Estimates for ideal, clean interfaces

| Compound | Theory | Remark | W_sep [J/m^2] |
|---|---|---|---|
| Fm-3m Al(100) on P-3m1 MgAl2C2(0001) | ML-r2SCAN+rVV10 | this method failed a lab check: work of separation | 1.35 |
| P4/mmm NbIr(110) on Pca21 CoAsS(010) | ML-r2SCAN+rVV10 | this method failed a lab check: work of separation | 3.37 |
| germanium selenide (100) on top of magnesium fluoride (101) | ML-r2SCAN+rVV10 | - | 0.3 |
| SrZn2P2(0001) on top of GST(0001) | ML-r2SCAN+rVV10 | - | 0.5 |
| Ti3AlC(100) on top of boron arsenide (100) | ML-r2SCAN+rVV10 | this method failed a lab check: work of separation | 2.9 |
| P-3m1 Sc2C(0001) on P63/mcm Ti5Si3(10-11) | ML-r2SCAN+rVV10 | - | 2.58 |
| film of thallium(0001) on Sn-terminated strontium stannate (010) | ML-r2SCAN+rVV10 | this method failed a lab check: a work of adhesion's change between two substrates | 0.94 |
| Cu2SnTe3(101) on top of Bi3Se4(0001) | ML-r2SCAN+rVV10 | - | 0.46 |
| cobalt disilicide (110) on top of rhodium(III) oxide (100) | ML-r2SCAN+rVV10 | this method failed a lab check: work of separation | 3.18 |
| dihafnium silicide (101) on top of tungsten diphosphide (010) | ML-r2SCAN+rVV10 | - | 3.45 |
| Ni2In3(01-11) on top of cadmium(0001) | ML-r2SCAN+rVV10 | - | 1.42 |
| I41/amd NbBO4(100) on Immm Rb2PtS2(011) | ML-r2SCAN+rVV10 | - | 0.54 |
| Im-3 IrSb3(110) on F-43m YNiBi(110) | ML-r2SCAN+rVV10 | - | 2.01 |
| niobium diarsenide (20-1) on top of Nb3Se4(10-10) | ML-r2SCAN+rVV10 | - | 1.46 |
| Zr5Al3C(10-10) on top of cadmium metaarsenate (10-10) | ML-r2SCAN+rVV10 | this method failed a lab check: work of separation | 4.44 |
| Y2BiO2(103) on top of titanium disilicide (111) [Fddd] | ML-r2SCAN+rVV10 | - | 1.1 |
| copper(111) on top of iridium oxide (100) | ML-r2SCAN+rVV10 | - | 2.57 |
| tungsten disilicide (101) on top of molybdenum disilicide (101) | ML-r2SCAN+rVV10 | - | 5.45 |
| Pnna BiNbO4(010) on Cmc21 Zn2PN3(100) | ML-r2SCAN+rVV10 | - | 1.15 |
| titanium aluminide (110) on top of magnesium sulfide (100) | ML-r2SCAN+rVV10 | this method failed a lab check: work of separation | 0.82 |
| P63/mcm Sc5Si3(10-10) on P-4m2 InGaAs2(100) [zincblende (110)] | ML-r2SCAN+rVV10 | this method failed a lab check: work of separation | 2.17 |
| AlTi4N3(0001) on top of Mo2GaC(0001) | ML-r2SCAN+rVV10 | - | 6.2 |
| P4/mmm FePt(001) on I-42d CdGeAs2(110) | ML-r2SCAN+rVV10 | this method failed a lab check: work of separation | 2.88 |
| Mo3B2(110) on top of ruthenium diboride (100) | ML-r2SCAN+rVV10 | - | 5.09 |
| Ti5Te4(100) on top of titanium digermanide (111) | ML-r2SCAN+rVV10 | - | 1.06 |
| Ti4O5(101) on top of titanium diboride (0001) | ML-r2SCAN+rVV10 | - | 4.97 |
| ZrIr3(100) on top of cobalt aluminate (100) | ML-r2SCAN+rVV10 | this method failed a lab check: work of separation | 3.05 |
| beryllium aluminate (100) on top of KAgO(110) | ML-r2SCAN+rVV10 | - | 1.44 |
| film of titanium(0001) on molybdenum monoboride (110) | ML-r2SCAN+rVV10 | this method has passed no lab check, and failed one on pairs that react | 4.92 |
| NbIr3(111) on top of niobium diboride (0001) | ML-r2SCAN+rVV10 | - | 5.86 |
| gallium phosphate (0001) on top of Ag2BaS2(0001) | ML-r2SCAN+rVV10 | - | 0.63 |
| HgIn(10-14) on top of cesium hexachloroplatinate (111) | ML-r2SCAN+rVV10 | this method failed a lab check: work of separation | 0.41 |